# Properties predicted by machine learning for possibly hypothetical materials

[ML-r²SCAN+rVV10] a-FeSbSe (atomic ratio Fe:Sb:Se = 16:4:80) (remark: a learned potential made the glass): dens. = 4.52 g/cc
[ML-r²SCAN+rVV10] a-W₁₆.₃In₁₃.₉O₆₉.₈ (remark: a learned potential made the glass): dens. = 6.38 g/cc
[ML-r²SCAN+rVV10] a-Lu₁₆.₄Al₁₃.₆La₁₀O₆₀ (remark: a learned potential made the glass): dens. = 6.60 g/cc
[ML-r²SCAN+rVV10] amorphous Te61Zn35Sn4 oxide (remark: a learned potential made the glass): dens. = 5.56 g/cc
[ML-r²SCAN+rVV10] amorphous Se61Y27Zr12 oxide (remark: a learned potential made the glass): dens. = 4.51 g/cc
[ML-r²SCAN+rVV10] amorphous Te65Ti35 oxide (remark: a learned potential made the glass): dens. = 5.03 g/cc
[ML-r²SCAN+rVV10] a-AsSbSe (atomic ratio As:Sb:Se = 12:61:27) (remark: a learned potential made the glass): dens. = 5.76 g/cc
[ML-r²SCAN+rVV10] a-Bi₂₂.₇Al₇.₈Ga₆.₇Ta₂O₆₀.₈ (remark: a learned potential made the glass): dens. = 7.28 g/cc
[ML-r²SCAN+rVV10] a-La₃₁.₆B₆In₂.₄O₆₀ (remark: a learned potential made the glass): dens. = 5.99 g/cc
[ML-r²SCAN+rVV10] a-Al₃₅.₈Sc₅.₄O₅₂.₉N₅.₉ (remark: a learned potential made the glass): dens. = 3.22 g/cc
[ML-r²SCAN+rVV10] a-MgSiSe (atomic ratio Mg:Si:Se = 34:29:37) (remark: a learned potential made the glass): dens. = 3.24 g/cc
[ML-r²SCAN+rVV10] a-Al₂₉.₅B₁₁.₂Si₄O₂₇.₆N₂₇.₆ (remark: a learned potential made the glass): dens. = 2.87 g/cc
[ML-r²SCAN+rVV10] a-Ta₃₁.₁O₅₁N₁₇.₉ (remark: a learned potential made the glass): dens. = 8.34 g/cc
[ML-r²SCAN+rVV10] amorphous Ti55La39Ba6 oxide (remark: a learned potential made the glass): dens. = 5.08 g/cc
[ML-r²SCAN+rVV10] a-Zn₂₃Te₉.₄Si₈.₆O₅₉ (remark: a learned potential made the glass): dens. = 4.84 g/cc
[ML-r²SCAN+rVV10] amorphous As37Sb23Mg14Te26 (remark: a learned potential made the glass): dens. = 5.26 g/cc